A fitted model's guesses for possibly hypothetical materials.

| compound | symmetry | system | method | remark | result |
|---|---|---|---|---|---|
| SrGa3Bi3SbS12 | Pc, monoclinic | - | ML-PBEsol | - | heat of formation -0.64 eV/atom |
| melt-quenched amorphous Hf0.9Lu0.1O1.95 | - | - | ML-r²SCAN with HSE06's shift | a learned potential made the glass; this method failed a lab check | estimated Tauc gap energy ET 5.48 eV |
| B2 BaS (111) | - | - | ML-r2SCAN | - | surface energy σ 0.49 J/m^2 |
| Tm(10-10) on an Al6Ge5(11-20) substrate | - | - | ML-r²SCAN+rVV10 with HSE06 band edges | this method failed a lab check; 4f levels left out | electron barrier height 0.49 eV |
| Rb4La3YS8 | Ccce, orthorhombic | - | ML-HSE06 | - | estimated Eg 3.30 eV |
| WO2(111) with a CuZn(110) overlayer | - | - | ML-r²SCAN+rVV10 | this method failed a lab check | interfacial work of separation 1.40 J/m^2 |
| NaPtTl2 | Cmcm | neutral Pt vacancy, Pt-rich | ML-r2SCAN | - | defect formation energy 0.84 eV |
| melt-quenched amorphous S0.64Al0.36 | - | - | ML-r²SCAN+rVV10 | a learned potential made the glass | formation energy E_f -1.10 eV/atom |
| In14ZrNbO32 | P1 | (101) surface | ML-r2SCAN | - | surface energy σ 0.92 J/m^2 |
| Zn2Sn3As3O12F | P63/m | - | ML-r2SCAN | - | electron effective mass 1.10 m_e |
| Hf2O(PO4)2 | Fd-3m, cubic | - | ML-r2SCAN | - | estimated Eg 5.62 eV |
| K2GaAlSe4 | C2/c, monoclinic | Se_{i}, in the growth that favours it most | ML-r²SCAN+rVV10 with HSE06 band edges | further charges may be stable | energy of defect formation with the Fermi level at the gap centre 0.71 eV |